Approximate values from a learned model (not first-principles results)

[ML-r²SCAN] Ta6InSi5Sb2 in P63/mmc, no. 194: energy of formation = -0.34 eV/atom